Estimated by a model fitted to DFT

crystal & symmetry & system & functional & remark & result \\
\hline
monoclinic HfO2 & P21/c & C on Hf's site next to interstitial Li & estimated HSE06 & shallow levels aren't counted & charge-state transition level (2+/3+) under the CBM 5.52 eV \\
wurtzite beryllium oxide & P63mc & lithium-phosphorus pair (Li_{i}–P_{Be}) & ML-predicted HSE06 & - & Eb for EF = Ev + Eg/2 (energy cost of separating the pair) -0.62 eV \\
hexagonal lanthana & - & nitrogen-arsenic pair (N_{O}–As_{O}) & surrogate HSE06 & - & Eb for As_{O}[−] + N_{O}[−] ⇌ (As_{O}-N_{O})[2−] (energy cost of separating the pair) 0.04 eV \\
Al2O3 & R-3c & C migration by the interstitial mechanism, corundum, charge 0 & surrogate HSE06 & - & migration barrier 2.8 eV \\
IGZO & P2/m & strontium-lithium pair (Sr_{Zn}–Li_{Ga}), ordered alloy phase & estimated HSE06 & - & Eb for Li_{Ga}[0] + Sr_{Zn}[0] ⇌ (Li_{Ga}-Sr_{Zn})[0] (energy cost of separating the pair) 0.61 eV \\
cadmium telluride & - & migration of the antimony interstitial, net charge 0 & surrogate r2SCAN & - & migration barrier 0.5 eV \\
anatase (titanium dioxide) & - & nitrogen-lanthanum pair (N_{O}–La_{Ti}) & ML-estimated HSE06 & - & Eb for La_{Ti}[−] + N_{O}[7+] ⇌ (La_{Ti}-N_{O})[6+] (energy cost of separating the pair) 0.97 eV \\
beta-gallium(III) oxide & - & lithium-copper pair (Li_{i}–Cu_{i}) & ML-estimated HSE06 & shallow levels aren't counted & charge-state transition level (0/2+) referenced to the VBM 3.66 eV \\
aluminum nitride & - & vacancy-arsenic pair (V_{Al}–As_{N}) & surrogate HSE06 & - & Eb for As_{N}[3+] + V_{Al}[+] ⇌ (As_{N}-V_{Al})[4+] (energy cost of separating the pair) 6.4 eV \\
m-zirconium dioxide & - & sodium-hafnium pair (Na_{i}–Hf_{Zr}) & ML-predicted HSE06 & shallow levels aren't counted & charge-state transition level (−/+) referenced to the VBM 5.1 eV \\
3C-silicon carbide & F-43m & gallium-boron pair (Ga_{Si}–B_{C}) & surrogate HSE06 & - & Eb for neutral defects (energy cost of separating the pair) 1.21 eV \\
diamond cubic Si & Fd-3m & S on Si's site next to interstitial Co & estimated HSE06 & - & Eb for S_{Si}[0] + Co_{i}[+] ⇌ (S_{Si}-Co_{i})[+] (energy cost of separating the pair) 0.9 eV \\
c-indium(III) oxide & - & sulfur-sulfur pair (S_{O}–S_{O}) & surrogate HSE06 & - & Eb for neutral defects (energy cost of separating the pair) 0.21 eV \\
cubic yttria & Ia-3 & cobalt-molybdenum pair (Co_{i}–Mo_{Y}) & ML-estimated HSE06 & - & Eb for neutral defects (energy cost of separating the pair) 0.79 eV \\
gallium nitride & - & oxygen-lanthanum pair (O_{N}–La_{Ga}) & surrogate HSE06 & - & Eb for EF = Ev + Eg/2 (energy cost of separating the pair) 0.56 eV \\
β-Si3N4 & P63/m & Ca on Si's site next to Zn on Si's site & surrogate HSE06 & shallow levels aren't counted & charge-state transition level (2−/−) referenced to the VBM 1.72 eV \\
gallium antimonide & - & migration of the Nb_{Ga}–V_{Ga} pair, net charge 0 & ML-predicted r2SCAN & - & migration barrier 1.77 eV \\
zinc oxide & - & carbon-aluminum pair (C_{O}–Al_{Zn}) & ML-HSE06 & - & Eb for neutral defects (energy cost of separating the pair) 1.22 eV \\
LiTaO3 & R3c & W migration by the interstitial mechanism, rhombohedral, charge +4 & ML-estimated r2SCAN & - & migration barrier 3.26 eV \\
zincblende SiGe & - & fluorine-oxygen pair (F_{i}–O_{Ge}), ordered alloy phase & ML-HSE06 & - & Eb for O_{Ge}[+] + F_{i}[−] ⇌ (O_{Ge}-F_{i})[0] (energy cost of separating the pair) 1.88 eV \\
gallium arsenide & - & chromium-boron pair (Cr_{i}–B_{Ga}) & ML-predicted HSE06 & - & Eb for p-type limit, EF = Ev (energy cost of separating the pair) 0.12 eV \\
zincblende boron arsenide & F-43m & migration of the bismuth interstitial, singly negative & estimated r2SCAN & - & migration barrier 1.65 eV \\
rutile tin dioxide & P42/mnm & molybdenum-aluminum pair (Mo_{Sn}–Al_{Sn}) & surrogate HSE06 & shallow levels aren't counted & charge-state transition level (0/+) under the CBM 0.34 eV \\
zircon-type ZrSiO4 & - & boron-aluminum pair (B_{Zr}–Al_{Zr}) & ML-estimated HSE06 & shallow levels aren't counted & charge-state transition level (2−/−) referenced to the VBM 1.52 eV \\
h-boron nitride & - & vanadium interstitial complexed with a lithium interstitial & ML-estimated HSE06 & shallow levels aren't counted & charge-state transition level (0/+) under the CBM 1.74 eV \\
germanium & - & chlorine-bismuth pair (Cl_{Ge}–Bi_{Ge}) & ML-predicted HSE06 & - & Eb for n-type limit, EF = Ec (energy cost of separating the pair) 1.45 eV \\
zinc selenide & - & migration of the P_{Se}–V_{Se} pair, singly positive & ML-r2SCAN & - & migration barrier 1.64 eV \\
sinoite (disilicon dinitride oxide) & - & selenium-carbon pair (Se_{N}–C_{Si}) & ML-predicted HSE06 & - & Eb for C_{Si}[0] + Se_{N}[−] ⇌ (C_{Si}-Se_{N})[−] (energy cost of separating the pair) 2.7 eV \\
ZnS & F-43m & Ti migration by the vacancy mechanism, zinc-blende, on Zn's site, paired with a vacancy of Zn, charge 0 & estimated HSE06 & - & migration barrier 1.58 eV \\
C-type scandia & - & chlorine-arsenic pair (Cl_{O}–As_{Sc}) & ML-estimated HSE06 & - & Eb for As_{Sc}[2−] + Cl_{O}[+] ⇌ (As_{Sc}-Cl_{O})[−] (energy cost of separating the pair) 1.71 eV \\
cubic diamond (carbon) & - & vanadium interstitial complexed with magnesium on a lattice site & ML-HSE06 & - & Eb for Mg_{C}[2−] + vanadium_{i}[+] ⇌ (Mg_{C}-vanadium_{i})[−] (energy cost of separating the pair) 4.18 eV \\
indium phosphide & - & iron-vacancy pair (Fe_{i}–V_{In}) & ML-HSE06 & - & Eb for EF = Ev + Eg/2 (energy cost of separating the pair) 2.3 eV \\